Within ML-DFT-HSE06, cubic LaRuF<sub>6</sub> (lanthanum ruthenium fluoride) (Fm-3m) is found to have a predicted electronic band gap of 2.59 eV. hexagonal Nb<sub>3</sub>C (niobium carbide) (P6<sub>3</sub>22) was studied in ML-DFT-r2SCAN, where its average linear thermal expansion coefficient at 300 K equals 5.1 ppm/K. the junction between Si<sub>0.9375</sub>Sn<sub>0.0625</sub> and GaAs<sub>0.9375</sub>P<sub>0.0625</sub>, (001) orientation, at the in-plane lattice constant of GaAs was studied in ML-HSE06 with spin–orbit coupling (remark: this method failed a lab check), where its VBM of Si<sub>0.9375</sub>Sn<sub>0.0625</sub> relative to GaAs<sub>0.9375</sub>P<sub>0.0625</sub> equals 0.03 eV. Within ML-DFT-r2SCAN, a (11-21) slab of hexagonal CePt<sub>8</sub>Rh<sub>21</sub> intermetallic (P6<sub>3</sub>/mcm) is found to have an E<sub>vac</sub> − E<sub>F</sub> of 4.93 eV. Within ML-r2SCAN+rVV10 with HSE06 band edges, Te on Lu's site in AgLuTe2 (I-42d) (remark: further charges may be stable) is found to have a (+/0) thermodynamic transition level above the valence band edge of 0.48 eV. the PtBi/InGaP<sub>2</sub>(110) interface was studied in ML-r2SCAN with HSE06 band edges (remark: this method failed a lab check), where its n-type SBH equals 0.99 eV. Within ML-r2SCAN+rVV10, 1L-BiOCl supported on VN(100) is found to have an ideal work of separation (unrelaxed) of 0.42 J/m2. crystalline AuNb on amorphous ZrO2 with 7 O/nm² between them was studied in ML-DFT-r2SCAN (remark: a learned potential made the glass; this method failed a lab check), where its WF_eff equals 4.30 eV. Al<sub>3</sub>Sc(111) in contact with InTaO<sub>4</sub>(010) was studied in ML-r2SCAN+rVV10 (remark: this method failed a lab check), where its work of separation W<sub>sep</sub> equals 1.82 J/m2. Within an ML model of a learned potential, amorphous Sr56Si44 oxynitride with 25% N is found to have a mass density of 3.84 g/cm^3. orthorhombic CsCuPuS<sub>3</sub> (cesium copper plutonium sulfide) (Cmcm) was studied in ML-DFT-HSE06, where its predicted electronic band gap equals 1.19 eV. A (001) slab of tetragonal Sc<sub>4</sub>Ti<sub>2</sub>N (scandium titanium nitride) (I4/mmm) was studied in an ML model of the study of adsorption in HSE06 (starting from r2SCAN's structures), where its OH adsorption energy (HSE06) equals -2.40 eV. Tl(0001) in contact with BeO(11−20) was studied in ML-r2SCAN+rVV10 (remark: this method failed a lab check), where its work of separation W<sub>sep</sub> equals 0.35 J/m2. NiSiB metallic glass (atomic ratio Ni:Si:B = 86:4:10) was studied in ML-DFT-r2SCAN (remark: a learned potential made the glass), where its formation energy per atom equals -0.01 eV per atom. Within ML-DD-RSH-CAM, the N<sub>O</sub> defect in tetragonal Ba<sub>4</sub>SeS<sub>3</sub>O<sub>16</sub> (I4<sub>1</sub>/a) (remark: further charges may be stable) is found to have a (0/-) thermodynamic transition level above the valence band edge of 4.30 eV. the NaTl-type LiGa(110)/tetragonal CuAlSe<sub>2</sub>(101) contact was studied in ML-r2SCAN+rVV10 with HSE06 band edges (remark: this method failed a lab check), where its n-type SBH equals 1.00 eV. Fm-3m Au(111) on Ia-3 Sc2O3(110) was studied in ML-r2SCAN+rVV10 (remark: this method failed a lab check), where its work of separation W<sub>sep</sub> equals 0.89 J/m2. Within ML-DFT-r2SCAN, a (001) slab of monoclinic MnCo<sub>2</sub>SnRh<sub>7</sub> intermetallic (Pm) is found to have an E<sub>vac</sub> − E<sub>F</sub> of 4.65 eV. Within ML-r2SCAN+rVV10 with HSE06 band edges, the TaN(11-20) (P-62m)/orthorhombic SrBi<sub>2</sub>Ta<sub>2</sub>O<sub>9</sub>(100) contact (remark: this method failed a lab check) is found to have an n-type SBH of 0.95 eV. Within an ML model of a dielectric-dependent hybrid with spin–orbit coupling, the junction between PbSnO<sub>3</sub> and BiScO<sub>3</sub>, (001) orientation, at the in-plane lattice constant of BaSnO<sub>3</sub> (remark: this method failed a lab check) is found to have a VBM of PbSnO<sub>3</sub> relative to BiScO<sub>3</sub> of -0.12 eV. The neutral Va<sub>N</sub> defect in trigonal ZrTi<sub>2</sub>N<sub>3</sub> (zirconium titanium nitride) (P3<sub>1</sub>12) (N-rich growth conditions) was studied in ML-DFT-r2SCAN, where its formation enthalpy equals 3.13 eV. the junction between LaAlO<sub>3</sub> and BiScO<sub>3</sub>, (001) orientation, at the in-plane lattice constant of KTaO<sub>3</sub> was studied in an ML model of a dielectric-dependent hybrid with spin–orbit coupling (remark: this method failed a lab check), where its CBM of BiScO<sub>3</sub> relative to LaAlO<sub>3</sub> equals -0.79 eV. Within ML-DFT-r2SCAN, rhombohedral Gd<sub>6</sub>CrO<sub>12</sub> (gadolinium chromium oxide) (R-3) is found to have a m<sub>e</sub>* of 7.3 m0. The (0001) surface of Nb2FeOsSb2 (R3m) was studied in ML-DFT-r2SCAN, where its surface energy γ equals 2.04 J/m2. Within ML-DD-RSH-CAM, the Va<sub>P</sub> defect in monoclinic RhSbP (P2<sub>1</sub>/c) (remark: further charges may be stable) is found to have a (0/-) thermodynamic transition level above the valence band edge of 0.24 eV. The neutral Va<sub>Sr</sub> defect in monoclinic Sr<sub>3</sub>AgAl<sub>3</sub> intermetallic (C2/m) (Sr-rich growth conditions) was studied in ML-DFT-r2SCAN, where its formation enthalpy equals 1.91 eV. A (0001) slab of hexagonal Cr<sub>7</sub>RhN<sub>16</sub> (chromium rhodium nitride) (P-6m2) was studied in ML-DFT-r2SCAN, where its E<sub>vac</sub> − E<sub>F</sub> equals 6.28 eV. Within ML-DFT-HSE06, a (110) slab of defect chalcopyrite ZnAl<sub>2</sub>Se<sub>4</sub> (from the bulk band edges) is found to have an ionization energy of 7.32 eV. monoclinic Sr<sub>6</sub>(O<sub>2</sub>)<sub>7</sub> (C2/m) was studied in ML-r2SCAN+rVV10, without spin-orbit coupling, over all directions, where its m<sub>e</sub>* equals 2.29 m0. Within ML-r2SCAN+rVV10, P-3m1 Ho2O2Se(0001) on Fm-3m BaTe(100) (remark: this method failed a lab check) is found to have a work of separation W<sub>sep</sub> of 0.50 J/m2. Within ML-r2SCAN+rVV10, BL HfSiTe (remark: this method failed a lab check) is found to have an ideal work of separation of 0.442 J/m2. Within ML-DFT-r2SCAN, a (111) slab of cubic TiAl<sub>2</sub> intermetallic (Fd-3m) is found to have a ΔE<sub>ads</sub>(OH) at the r²SCAN level of -1.75 eV.